Estimated by a model fitted to DFT

ML-predicted HSE06 run on sinoite (N2OSi2), lanthanum-sulfur pair (LaSi–SN) finished: Eb (Fermi energy at the conduction band edge, positive = bound) = -0.03 eV
ML-HSE06 run on HfO2 [Pca2_1], cobalt-oxygen pair (Co_i–O_i) finished: Eb (Co_i^2+ + O_i^0 → (Co_i-O_i)^2+, positive = bound) = 0.21 eV
ML-estimated HSE06 run on HfO4Zr [Pc], iron-hydrogen pair (Fe_Hf–H_i), ordered alloy finished: Eb (Fe_Hf^- + H_i^+ → (Fe_Hf-H_i)^0, positive = bound) = 0.44 eV
ML-predicted HSE06 run on GaInO4Zn [P2/m], magnesium-scandium pair (MgGa–ScZn), ordered alloy finished: Eb (Mg_Ga^- + Sc_Zn^+ → (Mg_Ga-Sc_Zn)^0, positive = bound) = 0.42 eV
ML-estimated HSE06 run on β-Ga2O3 [C2/m], Mo on Ga's site next to Si on Ga's site finished: Eb (Mo_Ga^3+ + Si_Ga^+ → (Mo_Ga-Si_Ga)^4+, positive = bound) = -0.87 eV
ML-estimated HSE06 run on GaN, cadmium-hafnium pair (CdGa–HfGa) finished: Eb (Cd_Ga^- + Hf_Ga^+ → (Cd_Ga-Hf_Ga)^0, positive = bound) = 0.56 eV
ML-predicted HSE06 run on bixbyite In2O3 [Ia-3], interstitial Be next to interstitial Li finished: Eb (Be_i^2+ + Li_i^+ → (Be_i-Li_i)^3+, positive = bound) = -0.56 eV
ML-predicted HSE06 run on AlN, calcium-iron pair (CaAl–FeAl) finished: Eb (Fermi energy at mid-gap, positive = bound) = 0.16 eV
surrogate HSE06 run on 4H-CSi [P6_3mc], phosphorus-antimony pair (PC–SbC) finished: Eb (neutral defects, positive = bound) = -0.32 eV
estimated HSE06 run on 2H-WSe2 [P63/mmc], Si on W's site next to interstitial H finished: Eb (Si_W^2- + H_i^+ → (Si_W-H_i)^-, positive = bound) = 1.45 eV
estimated HSE06 run on zircon-type HfO4Si, phosphorus-antimony pair (PHf–SbHf) finished: Eb (P_Hf^+ + Sb_Hf^+ → (P_Hf-Sb_Hf)^2+, positive = bound) = -0.1 eV
surrogate HSE06 run on CuAu-type As2GaIn, niobium-hydrogen pair (Nb_In–H_i), ordered alloy finished: Eb (neutral defects, positive = bound) = 0.36 eV